# A fitted model's guesses for possibly hypothetical materials (not calculations)

Formula, Symmetry, System, Theory, Remark, Result
Mo2 Ta1, Fddd, "Mo hopping between interstitial positions, path: the easiest", ML-r2SCAN on a learned potential's paths, -, migration barrier 0.2 eV
Ag3TeS, P-1, -, ML-r²SCAN, -, room-temperature resistivity 86 μΩ-cm
Bi1 O6 P1 Zn2, P-1, "single Bi ↔ Zn site swap, charge: 0", ML-r²SCAN, -, energy required to interchange two atoms on nearby lattice sites 1.7 eV
amorphous GaSiAsSe (atomic ratio Ga:Si:As:Se = 22:7:20:51), -, -, ML-HSE, a learned potential made the glass, estimated bandgap without tail states 2.3 eV
"amorphous Al–Ti–O (23.5 at.% Al, 13.8 at.% Ti and 62.8 at.% O)", -, -, ML-r2SCAN+rVV10, a learned potential made the glass, dens. 3.5 g/cm^3
Cr, Im-3m, dilute Mo solute, ML-r²SCAN, -, ΔH_sol (elemental solute reference) 0.6 eV
Ba2PCl(10-14) [R-3m]/BaSnO3(110) [Pm-3m] junction, -, -, ML-r2SCAN+rVV10 with HSE06 band edges, -, VBO (Ba2PCl relative to BaSnO3) 2.6 eV
"amorphous Mg–Si–Sr–O (28.7 at.% Mg, 10.3 at.% Si, 5.8 at.% Sr and 55.2 at.% O)", -, -, an ML model of a learned potential, -, dens. 3.2 g/cm^3
BaSi on a GaN(000-1) substrate, -, -, ML-r2SCAN with HSE06 band edges, this method failed a lab check, Ec − EF at the interface 1.3 eV
Zr10Fr3Sb3, P-62m, -, ML-r²SCAN, -, shear modulus 23 GPa
Au2 S4 Si1 Sr1 (100) surface, I222, -, ML-r²SCAN, -, ionization potential (IP) 5.9 eV
A15 W, -, isolated Si solute atom, ML-r²SCAN, -, ΔH_sol (elemental solute reference) 0.2 eV
B4 W1 Y1, Pbam, "Pd atom occupying a B lattice site, in the growth that favours it most", ML-r2SCAN with HSE06 band edges, further charges may be stable, formation energy (EF = Eg/2) 3.3 eV
amorphous Si53Ba33B14 oxide, -, -, ML-r2SCAN+rVV10, a learned potential made the glass, energy of formation ΔEf -3.1 eV/atom
Mg on a H-terminated diamond(111) substrate, -, -, ML-r²SCAN, -, specific interfacial energy -0.3 J m-2
"amorphous Si–Zn–W–In–O (15.5 at.% Si, 8.6 at.% Zn, 6.9 at.% W, 3.4 at.% In and 65.5 at.% O)", -, -, ML-r2SCAN+rVV10, a learned potential made the glass, energy of formation ΔEf -2.4 eV/atom
NbN on a Si(111) substrate, -, -, ML-r2SCAN with HSE06 band edges, this method failed a lab check, Ec − EF at the interface 0.5 eV
Ba4MnN4, P-1, -, ML-r²SCAN, -, estimated band gap 0.0 eV
RbBa2GaSiO4F4, Iba2, -, ML-r²SCAN, -, effective hole mass 5 m_e
monolayer ZrS2 on Mo(111), -, -, ML-r2SCAN+rVV10 with HSE06 band edges, this method failed a lab check, Ec − EF at the interface 0.5 eV
Ba1 Sc1 Te4 Y1 (001) surface, P2/m, -, an ML model of the study of adsorption in HSE06+D4 (starting from r2SCAN+rVV10's structures), -, CO adsorption energy (HSE06+D4) -0.4 eV
CuMgCdInTe4, I-4, -, ML-r²SCAN, -, r2SCAN electronic dielectric constant 8
Al1 Hf3 Se6, Pnma, -, ML-HSE, -, estimated band gap 0.0 eV
CoSi on an AlGaAs2(001) substrate, -, -, ML-r²SCAN, -, specific interfacial energy 1.9 J m-2
Ag2HfO3, Cmcm, (110) surface, ML-r²SCAN, -, ionization potential (IP) 5.8 eV
Mg1 O8 S2 Sr1, P-3m1, -, ML-r²SCAN, -, K0 74 GPa
Sb solute in Rh at 450 K, -, -, ML-r²SCAN, -, grain-boundary segregation free energy ΔG_seg -0.7 eV
amorphous Si79La21 oxide, -, -, ML-r²SCAN, a learned potential made the glass, per-atom formation energy -3.1 eV/atom
amorphous HfO2 with a Co3In metal gate, -, -, ML-r²SCAN, a learned potential made the glass, work of adhesion Wad for rigid separation 0.6 J m-2
Ca3 Pb1 S5, P-3, -, ML-r2SCAN+rVV10, -, static dielectric constant κ 19
Ag1 Ca2 Pt1 Sn3 Zn3, Pmmm, -, ML-r²SCAN, -, heat of formation -0.4 eV/atom
"amorphous Al–Hf–Ti–O (16.2 at.% Al, 14.1 at.% Hf, 5.8 at.% Ti and 64 at.% O)", -, -, ML-r²SCAN, a learned potential made the glass, static dielectric constant 15